# Neural-network predictions

* a-Ge52Se48: ML-r2SCAN with HSE06's shift (remark: a learned potential made the glass; this method failed a lab check) estimated Tauc bandgap E_g 0.76 eV
* a-P7Te93: ML-r2SCAN with HSE06's shift (remark: a learned potential made the glass; this method failed a lab check) estimated Tauc bandgap E_g 0.46 eV